Estimates, from a fitted model

For each compound: ML-estimated cell parameter c [angstroms]; ML-estimated formation enthalpy [eV/at.]; ML-estimated thermal conductivity k [W/(m K)]; ML-estimated Debye temperature [K]; ML-estimated Knoop hardness [HV]
trigonal C6MnN6Sn2 (P-3, No. 147): 6.99 0.24 2.70 240 220
tetragonal RuSeZr (P4/nmm, No. 129): 5.48 -0.93 5.5 320 574
tetragonal Bi2Ce8S15 (I4_1cd, No. 110): 12.48 -2.02 0.86 270 290
hexagonal Ga4Li3Si2 (P6_3/mmc, No. 194): 10.17 -0.22 10.7 380 490
Er10OsAl3 (P63/mmc): 9.24 -0.35 1.54 220 300
hexagonal Ga5Pr3Ti (P6_3/mcm, No. 193): 6.18 -0.70 6.6 290 430
tetragonal Br6Cs2GdLi (I4/mmm, No. 139): 12.15 -2.14 0.57 150 68
SrClAu (P63/mmc): 9.27 -1.63 1.09 190 140